# Values estimated by a neural network for materials that may not exist (not simulated directly)

compound  space group  case  method  remark  result
Cs6Ag3Sb2As  #38  -  ML-r2SCAN+rVV10  -  predicted band gap 1.25 eV
Li4Ba3As4  #71  substitutional copper on the arsenic site  ML-HSE  further charges may be stable  transition level above valence band (0/-1) 0.37 eV
Sr9In4Ga2N12 (001) surface  #2  from the bulk band edges  ML-r²SCAN  -  ionization potential 3.04 eV
Cd3Mg on amorphous Al2O3  -  -  ML-r²SCAN  a learned potential made the glass; this method failed a lab check  effective work function 3.56 eV
Y2Cu2Sn (011) surface  #71  -  ML-r²SCAN  -  work function 3.36 eV
Rh  #225  dilute Ga solute  ML-r²SCAN  -  heat of solution from its element -1.23 eV
Nb3CrNi3Pt4W6  #156  -  ML-r²SCAN  -  shear modulus 118 GPa
Mn(C6H6PO2)Cl·H2O (100) surface  #15  -  ML-r2SCAN+rVV10  -  ionization potential 4.77 eV
CdRh gate on HfO2, with 7 O/nm² at the interface  -  -  ML-r²SCAN  a learned potential made the glass  unrelaxed work of separation 2.79 J/m²
Ni (111)/1L HfS2  -  -  ML-r2SCAN+rVV10  -  unrelaxed work of separation 1.34 J/m²
Tb5GeO5 (20-1) surface  #12  -  ML-r2SCAN+rVV10  -  surface energy 1.13 J/m²
Ta7MnC8  #225  Mn and C on each other's sites, charge: 0  ML-r²SCAN  -  energy to exchange two nearby atoms 6.24 eV